Output of a DFT surrogate for real and hypothetical materials.

With ML-r2SCAN+rVV10 with HSE06 band edges, we obtain for a nitrogen-on-sulfur substitution (NS) in Mo1 S4 W1 [Amm2, No. 38] (remark: further charges may be stable) a (0/1-) level relative to the valence band maximum of 0.15 eV.
With ML-r2SCAN with HSE06 band edges, we obtain for a sulfur-on-fluorine substitution (SF) in F2 Sr2 Te1 [I4/mmm, No. 139] (remark: further charges may be stable) a (0/1-) level relative to the valence band maximum of 0.30 eV.
With ML-r2SCAN with HSE06 band edges, we obtain for a magnesium-on-aluminum substitution (MgAl) in Al1 Ga1 N2 [Pmc21, No. 26] (remark: further charges may be stable) a (0/1-) level relative to the valence band maximum of 0.70 eV.
With ML-HSE06 hybrid DFT, we obtain for a tellurium antisite on the zinc site (TeZn) in Te1 Zn1 [P63mc, No. 186] (remark: further charges may be stable) a (0/1-) level relative to the valence band maximum of 1.45 eV.